Machine-learning estimates for materials that may not exist (not calculations):

When SrInSn (space group Imm2, No. 44) is calculated with ML-r2SCAN, the compression modulus is 38.1 GPa.
We ran ML-r2SCAN on Sr2(GeN2)F2 (space group P-3m1, No. 164) and found that its compression modulus is 96 GPa.
When YTa2SiC (space group C2/m, No. 12) is calculated with ML-r2SCAN, the compression modulus is 169 GPa.
When Ca2Bi3Zn3 (space group Pmmm, No. 47) is calculated with ML-r2SCAN, the compression modulus is 44.4 GPa.
We ran ML-r2SCAN on Dy3Fe2Si10 (space group P2/m, No. 10) and found that its compression modulus is 119 GPa.
When NaIn5Zr2(GdO3)8 (space group P63/m, No. 176) is calculated with ML-r2SCAN, the compression modulus is 147 GPa.
When BaSnS2 (space group C2/c) is calculated with ML-r2SCAN+rVV10, the compression modulus is 31.5 GPa.
We ran ML-r2SCAN on CaIr2Ge3 (space group P6/mmm, No. 191) and found that its compression modulus is 136 GPa.
We ran ML-r2SCAN+U on LiCoAlF6 (space group P42nm, No. 102) and found that its compression modulus is 95 GPa.
We ran ML-r2SCAN on CsC9 (space group P6/mmm, No. 191) and found that its compression modulus is 103 GPa.
When CsHoTe2 (space group P63/mmc, No. 194) is calculated with ML-r2SCAN+rVV10, the compression modulus is 32.2 GPa.
We ran ML-r2SCAN on S3Ni7Al2 (space group R-3m, No. 166) and found that its compression modulus is 103 GPa.
When CuZn2Ga (space group Pmmn, No. 59) is calculated with ML-r2SCAN, the compression modulus is 104 GPa.
When Ca2Ir2Ni (space group P4/mmm, No. 123) is calculated with ML-r2SCAN, the compression modulus is 99 GPa.
When Sc2Mn2ZnAuC (space group Cm, No. 8) is calculated with ML-r2SCAN, the compression modulus is 105 GPa.
We ran ML-r2SCAN on Ba3YMg8Cu3Si2 (space group Pmmm) and found that its compression modulus is 38.2 GPa.
When AuMo6Se8 (space group R-3) is calculated with ML-r2SCAN, the compression modulus is 60 GPa.
When Cd17Ge2Te17 (space group Pmm2, No. 25) is calculated with ML-r2SCAN+rVV10, the compression modulus is 40.3 GPa.
We ran ML-r2SCAN on WMo2V3Ce (space group P4/mmm, No. 123) and found that its compression modulus is 162 GPa.
We ran ML-r2SCAN on Li4MnSi2Te7 (space group C2, No. 5) and found that its compression modulus is 24.2 GPa.
When SrMgBr4 (space group P2/m, No. 10) is calculated with ML-r2SCAN+rVV10, the compression modulus is 19.9 GPa.
We ran ML-r2SCAN+rVV10 on U2CCl (space group R-3m, No. 166) and found that its compression modulus is 86 GPa.
When AcCu2Pd6Au6 (space group F-43m, No. 216) is calculated with ML-r2SCAN, the compression modulus is 142 GPa.
When LaCu3AlTc3O12 (space group P2/c, No. 13) is calculated with ML-r2SCAN+U, the compression modulus is 220 GPa.